HfBi<sub>3</sub>Sb<sub>5</sub> in C2/m, monoclinic / ML-r2SCAN+rVV10 / E<sub>form</sub>: -0.1 eV per atom
Sr<sub>2</sub>PaInGe<sub>3</sub>AsIr<sub>4</sub> in Cmcm, orthorhombic / ML-r2SCAN / E<sub>form</sub>: -0.7 eV per atom